Surrogate-model predictions for real and hypothetical materials.

AgMnF5 (C2/c, No. 15) by ML-HSE06 -> refractive index 1.93
K4Bi3SbO12 (R-3) by ML-r2SCAN -> refractive index 1.90
RbNdO2 (P63/mmc, No. 194) by ML-r2SCAN -> refractive index 1.90
CaAg2O2 (I41/amd) by ML-r2SCAN -> refractive index 2.46
ScTeCl (Cm, No. 8) by ML-HSE06 -> refractive index 2.49
NiSn3(PO4)4 (Pm) by ML-HSE06, on the structure from r²SCAN+U, of the electrons alone, at long wavelengths -> refractive index 1.78
CsEr3S5 (C2/m, No. 12) by ML-HSE06 -> refractive index 2.20
HgRh2Se4 (Fd-3m, No. 227) by ML-r²SCAN and HSE06 -> refractive index 3.70
C6H6InN5 (Pmmn, No. 59) by ML-HSE06 -> refractive index 1.607
Zn2SiS4 (I-42d, No. 122) by ML-r²SCANh, of the electrons alone, at long wavelengths -> refractive index 2.25
SrAlGaO4 (R-3m, No. 166) by ML-r²SCANh, of the electrons alone, at long wavelengths -> refractive index 1.663
PrCdPSe (P3m1, No. 156) by ML-HSE06 -> refractive index 2.88
Al2TeSe2 (Immm, No. 71) by ML-HSE06 -> refractive index 2.57
BaDy2Mo3O13 (P63/m, No. 176) by ML-r2SCAN -> refractive index 1.94
layered trirutile LiNbMoO6 by ML-r2SCAN -> refractive index 2.32
Mo2W2Se7S (Pc, No. 7) by ML-HSE06 -> refractive index 3.40
Mg3BeS4 (R3m, No. 160) by ML-r2SCAN -> refractive index 2.01
Sr2TiCr2Se6O18 (P-3) by ML-HSE06 -> refractive index 1.90
Ca5Hf3O13 (P63/m, No. 176) by ML-r²SCAN and HSE06 -> refractive index 1.84
NaAl12Ga3O20 (P-1) by ML-HSE06 -> refractive index 1.77
C13H9MnBrO5 (Imma) by ML-HSE06 -> refractive index 1.69
PbIn2S4 (Cmcm, No. 63) by ML-r²SCAN and r²SCAN+rVV10 -> refractive index 3.05
Ca3Zr2O7 (Cmcm) by ML-HSE06 -> refractive index 1.94
Ba2SnO4 (Cmce, No. 64) by ML-r2SCAN -> refractive index 1.99
Ca5FeO6 (C2/m) by ML-r²SCAN+U and HSE06 -> refractive index 1.90
GdGaSe3 (C2/c, No. 15) by ML-HSE06 -> refractive index 2.61
Zn4I10BrCl (C2) by ML-r²SCANh, of the electrons alone, at long wavelengths -> refractive index 2.04
Co2ZnReO6 (I4/m, No. 87) by ML-HSE06 -> refractive index 2.32
Ba4Ti2SiGeO12 (P63mc, No. 186) by ML-r2SCAN -> refractive index 2.03
BaTbLiS3 (C2/m, No. 12) by ML-HSE06 -> refractive index 2.22
InGaS3 (Cmc21, No. 36) by ML-r²SCAN and r²SCAN+rVV10 -> refractive index 2.43
SrCrTeO6 (P-31c, No. 163) by ML-HSE06 -> refractive index 1.91